| Formula | Space group | Case | Theory | Remark | Result |
|---|---|---|---|---|---|
| MgTiSiO5 | C2/c | Al on Ti's site | ML-r²SCAN with HSE06 band edges | further charges may be stable | (0/-1) level's depth below the conduction band minimum 3.50 eV |
| Hf₂MnFeSi₉W₃ | Fm3̄m, no. 225 | - | ML-r²SCAN | - | imaginary dielectric function ε2 (interband only) at 1.25 eV 26.2 |
| InAl(NO₄)₂ | C2/m, no. 12 | - | ML-DD-r²SCANH with spin-orbit coupling | - | smallest vertical gap relative to the band gap Eg, both from DD-r2SCANH 0.056 eV |
| GaPuF6 | R-3 | - | ML-r²SCAN | - | μ0M 0.460 T |